According to ML-r2SCAN+rVV10, K₂TiSeS₂ (Cmcm) has a formation energy per atom of -1.58 eV atom⁻¹.

According to ML-r2SCAN+rVV10 with HSE06 band edges, Cd(0001) on LaScO3(100) (orthorhombic perovskite structure) has an n-type Schottky barrier height of 2.28 eV.

According to ML-r2SCAN+rVV10, Fe(110) on top of Si-terminated Mo₃Si(110) (remark: this method failed a lab check) has an ideal work of separation (W_sep) of 4.09 J m⁻².

According to ML-r2SCAN+rVV10, the (Sb_Se + Se_Sb) defect complex in diantimony triselenide (R-3m) (charge: 0) has a total energy change on exchanging the positions of two nearby atoms of 1.54 eV.

According to ML-r2SCAN+rVV10 with HSE06 band edges, the trigonal GeO₂(10-11)/SnO₂(100) interface has a barrier height for holes going from the film to the substrate of -0.46 eV.

At the ML-r2SCAN+rVV10 level, a neutral Ba vacancy in Ba2HgH4 (Pnma) (Ba-rich) shows a defect formation enthalpy ΔH_f of 3.72 eV.

According to ML-hybrid DFT (HSE06), Rb₄In₂GaPt₂F (I4₁/amd) has a predicted bandgap energy of 0.00 eV.

According to ML-DFT (r2SCAN), the dilute limit of Sn doping in 3C-metallic silver has an enthalpy of dissolution of the solute from its elemental form of 0.04 eV.